Machine-learning estimates, not calculations

| Compound | Symmetry | System | Functional | Remark | Result |
|---|---|---|---|---|---|
| alpha-quartz SiO2 | P3221 | nearest-neighbor pair of a H atom at an interstitial site and a vacant O site | ML-HSE06 | shallow levels aren't counted | ε(+1/0) referenced to the valence band edge 5.48 eV |
| wurtzite AlN | P63mc | nearest-neighbour configuration of Na occupying one Al site and Ga on the Al sublattice | estimated HSE06 | - | binding energy (positive if they attract) (Ga_Al(0) + Na_Al(+1) → Ga_Al–Na_Al(+1)) 0.06 eV |
| Si2N2O | Cmc21 | S on the N sublattice adjacent to substitutional Se on the O site | ML-HSE06 | - | charge-conserving binding energy for S_N(+1) + Se_O(+1) → S_N–Se_O(+2) -0.38 eV |
| 3C-SiC | - | As atom at an interstitial site in charge state -1 | ML-estimated r2SCAN | - | energy barrier for diffusion (excluding formation) 1.81 eV |
| Hf0.5Zr0.5O2 in hafnia's polar orthorhombic form, with Hf and Zr in alternate (001) planes | - | 1NN complex of Ag substituting for Hf with As substituting for Zr | ML-predicted HSE06 | - | binding energy (positive if they attract) (Ag_Hf(-3) + As_Zr(+1) → Ag_Hf–As_Zr(-2)) 0.93 eV |
| beta-Ga2O3 | C2/m | single O interstitial next to W substituting for Ga | ML-predicted HSE06 | - | binding energy (positive if they attract) (W_Ga(+1) + O_i(0) → W_Ga–O_i(+1)) 1.45 eV |
| 2H-MoS2 | P63/mmc | nearest-neighbor pair of a Fe_i interstitial and a Mo vacancy | ML-predicted HSE06 | - | binding energy with the Fermi level at the valence band's top 1.99 eV |
| rutile TiO2 | P42/mnm | Li_Ti-V_O complex | ML-predicted HSE06 | - | energy lowering upon pairing, Li_Ti(-3) + v_O(+2) → Li_Ti–v_O(-1) 0.6 eV |
| C | Fd-3m | Ag migration by the vacancy mechanism, diamond-cubic, on C's site, paired with a vacancy of C, charge -1 | surrogate r2SCAN | - | diffusion barrier 9.56 eV |
| wurtzite ZnO | - | copper atom at an interstitial site beside a sodium atom occupying a zinc site | ML-estimated HSE06 | shallow levels aren't counted | transition level above valence band (+1/0) 1.5 eV |
| ZnTe | F-43m | S atom at an interstitial site carrying total charge -2, zinc-blende | ML-predicted HSE06 | - | energy barrier for diffusion (excluding formation) 1.24 eV |
| wurtzite GaN | - | Be on Ga's site next to Si on N's site | surrogate HSE06 | shallow levels aren't counted | (+2/0) level measured from the valence band maximum 1.09 eV |
| Al2O3 | C2/m | Ta interstitial with charge +4, θ-phase | ML-r2SCAN | - | hopping barrier for long-range diffusion 1.85 eV |
| HfO2 | P21/c | interstitial iron diffusion, monoclinic, charge 0 | ML-r2SCAN | - | rate-limiting migration barrier 2.31 eV |
| InGaZnO4 | - | 0 state of Pt atom at an interstitial site, ordered crystalline | ML-predicted r2SCAN | - | energy barrier for diffusion (excluding formation) 1.26 eV |
| bixbyite Y2O3 | - | Ga_Y-Si_Y pair | ML-estimated HSE06 | - | binding energy of the pair in charge state -3 0.47 eV |
| LiTaO3 | R3c | N migration by the vacancy mechanism, rhombohedral, on O's site, paired with a vacancy of O, charge -1 | ML-estimated r2SCAN | - | energy barrier for diffusion (excluding formation) 3.33 eV |
| MgO | Fm-3m | Pt on interstitial sites carrying total charge 0, rock-salt | estimated HSE06 | - | migration barrier 0.87 eV |
| hexagonal BN | - | nearest-neighbour pair of Ge substituting for B and substitutional In on the B site | ML-HSE06 | shallow levels aren't counted | E_C − ε(0/-1) 2.32 eV |
| bixbyite In2O3 | - | W on In's site next to interstitial K | surrogate HSE06 | - | neutral-state association energy -0.58 eV |
| diamond-cubic Ge | Fd-3m | S_Ge-Co_i pair | estimated HSE06 | - | binding energy (positive if they attract) (between neutral defects) 0.74 eV |
| HfSiO4 | I41/amd | Ta at a site normally held by Hf in the first coordination shell of the N interstitial | ML-HSE06 | shallow levels aren't counted | transition level below conduction band (+1/0) 4.81 eV |
| 3C-GaP | - | complex of one Se atom in place of a host P atom and the Na_Ga substitutional defect at nearest-neighbour separation | ML-HSE06 | - | binding energy, neutral complex from neutral partners 2.9 eV |
| monoclinic ZrO2 | - | complex of a F_i interstitial and an O_i interstitial | estimated HSE06 | shallow levels aren't counted | transition level below conduction band (-1/-3) 2.61 eV |
| cubic Sc2O3 | Ia-3 | one Re atom in place of a host Sc atom with a vacancy left by a missing Sc atom as its nearest neighbour | ML-predicted HSE06 | shallow levels aren't counted | transition level for -2/-3 relative to the VBM 5 eV |
| rhombohedral LaAlO3 | - | Al on O's site next to interstitial Cu | ML-estimated HSE06 | shallow levels aren't counted | transition level above valence band (+4/+2) 2.93 eV |
| BAs | F-43m | migration of interstitial niobium, zinc-blende, charge +1 | ML-predicted HSE06 | - | diffusion barrier 2.76 eV |
| ZnS | F-43m | As migration by the vacancy mechanism, zinc-blende, on S's site, paired with a vacancy of S, charge -1 | estimated r2SCAN | - | kinetic barrier to long-range diffusion 2.67 eV |
| diamond cubic Si | Fd-3m | Cu interstitial next to one Si atom in an interstitial position | ML-predicted HSE06 | - | binding energy of the pair in charge state -1 1.59 eV |
| hexagonal La2O3 | - | C_La-Zn_La pair | estimated HSE06 | - | energy gain upon C_La(-3) + Zn_La(-1) → C_La–Zn_La(-4) 0.39 eV |
| tetragonal SnO | - | vacant Sn site beside a S_O substitution | surrogate HSE06 | - | equilibrium binding energy at mid-gap 0.87 eV |
| In0.5Ga0.5As, with In and Ga in alternate (001) planes (the real alloy is mostly random) | - | single P atom replacing As directly beside an extra N atom between lattice sites | surrogate HSE06 | - | neutral binding energy 0.44 eV |